A machine-learned model estimated all of the following values to approximate the stated functional; they are not calculations or measurements. Some random noise has been added.

The entry for one Ga atom in place of a host Zr atom and the Au-on-Hf substitution on neighbouring sites in Hf0.5Zr0.5O2 in hafnia's polar orthorhombic form, with Hf and Zr in alternate (001) planes records the ML-HSE06 neutral-pair binding energy (positive when the pair is more stable than its separate neutral parts) as about 0.4 eV.
Estimated defect-defect binding energy for a defect pair in monolayer WS2 with an adsorbed C atom next to one Mn atom in place of a host W atom (remark: all defects neutral) (ML-HSE06): 1.35 eV.
Within the ML-HSE06 approximation, the pair binding energy for Br on the O sublattice as a nearest neighbour of the Te-on-O substitution in monoclinic HfO2 (remark: all defects neutral) takes the value 0.71 eV.
The binding energy (energy released when two neutral defects form a neutral pair) for substitutional Te on the As site immediately neighbouring an interstitial Nb atom in GaAs, according to ML-HSE06, is about 0.41 eV.
Method: ML-HSE06; property: binding energy; structure: the P-on-N substitution as a nearest neighbour of one C atom in place of a host Ga atom in wurtzite GaN (remark: all defects neutral); value: 2.3 eV.
Method: ML-HSE06; property: neutral-pair binding energy (positive when the pair is more stable than its separate neutral parts); structure: Ga occupying one W site with an added Zr atom on top of the layer as its nearest neighbour in monolayer WSe2; value: 2.6 eV.
The ML-HSE06 prediction for the binding energy of a complex of a single As atom replacing O and an extra Ag atom between lattice sites at nearest-neighbour separation in La2O3 (P-3m1) (remark: all defects neutral) is about 3.78 eV.
Next is the Sr_Zr substitutional defect as a nearest neighbour of one Mn atom in an interstitial position in monoclinic ZrO2 (remark: all defects neutral), where ML-HSE06 puts the binding energy at 5.3 eV.
At the ML-HSE06 level, the binding energy (separated minus paired, all defects neutral) for a pair of adjacent defects in α-quartz SiO2 comprising Hf at a site normally held by Si and the Al interstitial is 1.91 eV.
The table lists the ML-HSE06 defect-pair binding energy for substitutional Sb on the Se site and an extra vanadium atom between lattice sites on neighbouring sites in bulk 2H-WSe2 (remark: all defects neutral) as 1.3 eV.
Using ML-HSE06, we find that the neutral complex binding energy for a pair of adjacent defects in ZnO comprising the S_i defect and the F_i defect is 1.3 eV.
With the ML-HSE06 functional, the complex binding energy (sum of the two neutral formation energies minus that of the neutral pair) for the Ti_i defect as a nearest neighbour of As at a site normally held by Ga in β-Ga2O3 works out to about 0.66 eV.
Using ML-HSE06, we find that the pairing energy (isolated neutral defects minus neutral pair, positive if bound) for an empty O lattice site and Si at a site normally held by O side by side in hexagonal La2O3 is 2.51 eV.
If ML-HSE06 is used for Mn occupying one W site and a single Mn adatom side by side in monolayer WS2, the resulting neutral-state binding energy is about 3.55 eV.
As for wurtzite ZnO containing the Nb-on-Zn substitution and Nb at a site normally held by Zn as nearest neighbours (remark: all defects neutral), the defect-defect binding energy with ML-HSE06 comes out at -0.17 eV.
For the binding energy (drop in energy from two distant neutral defects to one neutral pair) of a complex of Ru occupying one Mo site and an adsorbed Zn atom at nearest-neighbour separation in monolayer MoS2, ML-HSE06 yields 1.8 eV.
